Calculated results with some random noise added

Q: What does approximate HSE06 give for C on O's site next to La on Hf's site in HfZrO4 (Pc) (an ordered alloy)?
A: The binding energy (positive if they attract) (C_O(+2) + La_Hf(-1) → C_O–La_Hf(+1)) is 0.84 eV.

Q: What does approximate HSE06 give for S at a site normally held by Ge directly beside one B atom in place of a host Ge atom in Ge-I?
A: The E_B (neutral) is 0.75 eV.

Task: estimate the approximate HSE06 result for a complex of a vacant Si site and interstitial H in 4H-SiC (remark: v_Si–H_i can rearrange into a lower defect; v_Si can rearrange into a lower defect).
Answer: pair binding energy at total charge -3 3.17 eV

Q: What does approximate HSE06 give for the interstitial Fe atom carrying total charge 0 in SiGe (ordered zinc-blende, unpaired electrons: 2) (remark: The search reached its limit of time before it had tried every likely hop, so a lower path is likelier than usual)?
A: The migration enthalpy (in all three dimensions) is 0.79 eV.

Q: What does approximate r2SCAN give for Pd atom at an interstitial site, q = 0 in Si (diamond-cubic)?
A: The diffusion barrier (in all three dimensions) is 0.16 eV.

Q: What does approximate HSE06 give for a vacancy of Ga next to a vacancy of O in β-Ga2O3 (remark: a lower state of v_Ga–v_O(+2) may be missing; v_Ga–v_O can rearrange into a lower defect; v_Ga(+2) can rearrange into a lower defect; the host may rearrange around v_Ga(+2); v_Ga can rearrange into a lower defect)?
A: The binding energy at E_F = the host's own trapped hole's level is 0.49 eV.

Q: What does approximate HSE06 give for Si substituting for Al as a nearest neighbour of a vacancy on the O sublattice in θ-Al2O3 (C2/m)?
A: The association energy for Si_Al(+1) + v_O(0) → Si_Al–v_O(+1) is 0.34 eV.

Task: estimate the approximate HSE06 result for Si in place of one Zr atom beside substitutional Nb on the Zr sublattice in monoclinic ZrO2 (remark: some electrons of Nb_Zr–Si_Zr(-2) may be the host's own).
Answer: ε(-1/-2) measured down from the conduction band edge 0.21 eV

Task: estimate the approximate HSE06 result for the V_Ga defect and the Mn-on-Ga substitution side by side in α-GaN.
Answer: energy lowering upon pairing, Mn_Ga(0) + v_Ga(-1) → Mn_Ga–v_Ga(-1) 1.05 eV

Q: What does approximate HSE06 give for a single Y atom replacing Hf with Ta occupying one Hf site as its nearest neighbour in monoclinic HfO2?
A: The ε(+1/0) − E_V is 0.63 eV.

Q: What does approximate HSE06 give for a complex of an O atom occupying a N site and the N vacancy in wurtzite AlN?
A: The ε(+1/0) − E_V is 3.58 eV.

Q: What does approximate HSE06 give for the B_N-Mg_B pair in hexagonal BN?
A: The position of the +2/+1 level above the VBM is 2.4 eV.

Task: estimate the approximate r2SCAN result for the Cu interstitial carrying total charge +1 in ZrSiO4 (zircon-type).
Answer: diffusion barrier (along [0 0 1]) 0.13 eV